Surrogate-model predictions

compound; theory; remark; W_sep [J m-2]
N-terminated Ta2N(−12−11) (ε-Fe2N structure)/Pb(001) interface; ML-r2SCAN+rVV10; this method has passed no lab check, and failed one on pairs that react; 1.49
tetragonal CoGa3(111) on a tetragonal FeNi(101) substrate; ML-r2SCAN+rVV10; -; 3.08
TiSi-terminated Ti5Si3(0001) (Mn5Si3 structure)/Ni(111) interface; ML-r2SCAN+rVV10; this method has passed no lab check, and failed one on pairs that react; 4.3
hexagonal Ti(10-11) on a cubic ZrRh3(110) substrate; ML-r2SCAN+rVV10; -; 5.7
tetragonal PbF4(001) on a cubic BaSnO3(100) substrate; ML-r2SCAN+rVV10; -; 1.15
Pm-3m BaMoO3(110) on Pnnm Pd2B(010); ML-r2SCAN+rVV10; -; 1.24
orthorhombic NbB(111) on a cubic Au(111) substrate; ML-r2SCAN+rVV10; -; 3.04
R-3c Ti2O3(11-20) on Fm-3m KCl(100); ML-r2SCAN+rVV10; this method failed a lab check: work of separation; 0.51
Fm-3m VN(100) on Pmmn Ag3Sn(100); ML-r2SCAN+rVV10; -; 1.1
Ba(110) on Al-ended AlB2(0001) (aluminium diboride structure); ML-r2SCAN+rVV10; this method has passed no lab check, and failed one on pairs that react; 1.49
cubic NbRh3(100) on a cubic ScRh3(111) substrate; ML-r2SCAN+rVV10; -; 4.78
C2/m BiSe2(10-1) on Fm-3m PbSe(100); ML-r2SCAN+rVV10; -; 0.51
cubic ZnSe(111)B on a rhombohedral Bi2Te3(0001) substrate; ML-r2SCAN+rVV10; -; 0.41
hexagonal AlB2(10-12) on a cubic Ag(111) substrate; ML-r2SCAN+rVV10; -; 1.84
CuAu(101) on Zr-ended SrZrO3(010) (orthorhombic perovskite structure); ML-r2SCAN+rVV10; this method failed a lab check: a work of adhesion's change between two substrates; 1.08
P6/mmm YSi2(10-10) on Pm-3m UO3(100); ML-r2SCAN+rVV10; this method failed a lab check: work of separation; 1.68
cubic Fe3Si(110) on a cubic ZnAl2O4(110) substrate; ML-r2SCAN+rVV10; this method failed a lab check: work of separation; 1.94
orthorhombic YGe(001) on a tetragonal Si3Ge(210) [diamond structure (310)] substrate; ML-r2SCAN+rVV10; this method failed a lab check: work of separation; 2.02
cubic SrPd2(100) on a cubic V(110) substrate; ML-r2SCAN+rVV10; -; 3.18
orthorhombic NiGe(001) on a rhombohedral ZnPtF6(01-12) substrate; ML-r2SCAN+rVV10; this method failed a lab check: work of separation; 0.94
cubic Al(110) on a tetragonal CuAlSe2(110) substrate; ML-r2SCAN+rVV10; this method failed a lab check: work of separation; 0.89
hexagonal Hf(10-10) on a tetragonal Cu2ZnGeS4(103) substrate; ML-r2SCAN+rVV10; this method failed a lab check: work of separation; 3.34
Fd-3m HfW2(100) on Im-3m W(111); ML-r2SCAN+rVV10; -; 5.33
monoclinic GaTe(20-1) on an orthorhombic BiCuS2(001) substrate; ML-r2SCAN+rVV10; -; 0.26